Surrogate-model predictions

formula; case; method; remark; result
4H-SiC; defect pair of a substitutional N impurity at the Si site and a substitutional O impurity at the Si site; ML-predicted HSE06; shallow levels aren't counted; E(-/2-) - E_VBM 3.04 eV
antiferrodistortive SrTiO₃; defect pair of a substitutional Si impurity at the Sr site and a substitutional Sn impurity at the Sr site; ML-estimated HSE06; -; binding energy of the complex (neutral pair from neutral constituents, isolated defects minus complex) 0.34 eV